| formula | method | remark | formation energy [eV/atom] |
|---|---|---|---|
| amorphous Si18Se48Te34 | ML-r2SCAN+rVV10 | a learned potential made the glass | -0.2 |
| Sn4Ge18Se78 glass | ML-r2SCAN+rVV10 | a learned potential made the glass | -0.1 |
| amorphous Au28Zr40W12N20 | ML-r²SCAN | a learned potential made the glass | -0.7 |
| non-crystalline Co64Zn25Zr11 | ML-r²SCAN | a learned potential made the glass | 0.0 |